A fitted model's guesses (not first-principles results)

Q: What does ML-r2SCAN+rVV10 give for the (100) surface of RbInSe2 (P21/c)?
A: The predicted gap at face is 1.90 eV.

Q: What does ML-r2SCAN shifted to the HSE06 gap give for MgCdS₂ (Pmn2₁)?
A: The refractive index at long wavelengths is 2.12.

Task: estimate the ML-r2SCAN+rVV10 result for the Ni₂Si(100)/Sn(100) interface (remark: this method failed a lab check).
Answer: contact angle 1 degrees

Q: What does ML-DFT-r2SCAN give for Ba2PdAu (P21/m)?
A: The reflectance (633 nm) is 44.2 %.

Q: What does ML-DFT-r2SCAN give for NaK₄F₁₂ (I4/mmm)?
A: The cohesive energy is 2.70 eV/atom.

Q: What does ML-DFT-r2SCAN give for MgAlF₅ (P2₁2₁2₁)?
A: The electron mass (along c) is 0.54 m_e.

Task: estimate the ML-r2SCAN+rVV10 result for amorphous Bi83Al17 oxide (remark: a learned potential made the glass).
Answer: mean coordination of the cations 4.82

Task: estimate the ML-DFT-r2SCAN result for Ta9Ga6Mo2 (I-42d).
Answer: reflectance (dip in reflectance) 50.6 %

Task: estimate the ML-r2SCAN+rVV10 shifted to the HSE06 gap result for Ba₅Al₄Te₄S₇ (Imm2).
Answer: refractive index at long wavelengths 2.31

Task: estimate the ML-r2SCAN+U+rVV10 shifted to the HSE06 gap result for NaFe₂I₆Cl₂ (P-1).
Answer: onset of direct absorption at 1 per μm 1.37 eV

Q: What does ML-DFT-r2SCAN give for ZrPdIr₂ (P4/mmm)?
A: The states at Fermi level with spin-orbit coupling is 0.66 per eV per atom.

Q: What does ML-r2SCAN+rVV10 give for Sc₂BiTe₃Pd₂Se (P-1)?
A: The longitudinal sound speed is 3.54 km/s.

Q: What does ML-DFT-r2SCAN give for Na₆Tl₃In (P-3m1)?
A: The elastic constant (C12) is 13 GPa.

Task: estimate the ML-r2SCAN+rVV10 result for C₁₈H₃₂CuN₂O₈As₂ (P-1).
Answer: hole density of states mass 9.9 m_e

Q: What does ML-DFT-r2SCAN give for Mg₃AuIn₁₂ (P4/mmm)?
A: The states at the Fermi level is 0.384 per eV per atom.

Q: What does ML-r2SCAN+U shifted to the HSE06 gap give for ZnPtTiO₄ (Cmcm)?
A: The Abbe number is 13.8.

Q: What does ML-DFT-r2SCAN give for BaCrAg₆F₁₃ (Pm)?
A: The mean phonon frequency is 200 cm-1.

Task: estimate the ML-r2SCAN+rVV10 result for GeOS (P1) (300 K).
Answer: median speed (heat carriers) 2.66 km/s

Q: What does ML-DFT-r2SCAN give for NbCu₂Pt (Pmmn)?
A: The reflectance (450 nm) is 53.1 %.

Task: estimate the ML-r2SCAN+rVV10 result for β-ZrNBr.
Answer: hole mass (along c) 1.06 m_e

Q: What does ML-r2SCAN+rVV10 give for NaPbAuS₂ (P2/c)?
A: The distance to the next conduction band is 0.55 eV.

Q: What does ML-r2SCAN+rVV10 and r2SCAN give for Hg₃AsS₄Br (P6₃mc)?
A: The strongest infrared line is 211 cm-1.

Q: What does ML-r2SCAN+rVV10 give for HfCoSbTe₅ (R-3)?
A: The formation energy with spin-orbit coupling is -0.40 eV/atom.

Task: estimate the ML-r2SCAN with HSE06 band edges result for C_{N} in Al₃O₃N (R-3m) (at the defect's most favorable μ limit) (remark: further charges may be stable).
Answer: formation energy with Fermi level at valence band top (charge +1) 0.66 eV